Machine-learning estimates, not calculations

Compound	Theory	Remark	Work of separation [J m⁻²]
Nb3Se4(10-10)/ZrTe2(0001) stack	estimated r2SCAN+rVV10	-	0.85
Ce(001) on Na2O(110) (antifluorite structure)	estimated r2SCAN+rVV10	this method failed a lab check: a work of adhesion's change between two substrates	1.55